# Learned estimates of DFT results for possibly hypothetical materials (not calculations)

formula & space group & method & density of states at the Fermi level [per eV per atom] \\
\hline
Li5Pd3 & Cmmm & ML-r²SCAN & 0.218 \\
tetragonal N5W11 & #123 & ML-r²SCAN & 0.324 \\
tetragonal PtTa6As & #123 & ML-r²SCAN & 0.81 \\
Zr6PtSb2 & P-62m & ML-r²SCAN & 0.632 \\